Surrogate-model predictions

We ran estimated HSE06 on the Ni_Hf substitutional defect as a nearest neighbour of the Mg-on-Hf substitution in monoclinic HfO2 and found that its binding energy at E_F = the host's own trapped hole's level is -0.09 eV. We ran ML-HSE06 on Ag on C's site next to Sb on Si's site in 4H-SiC (P63mc) and found that its binding energy associated with Ag_C(-3) + Sb_Si(+1) → Ag_C–Sb_Si(-2) is 1.72 eV.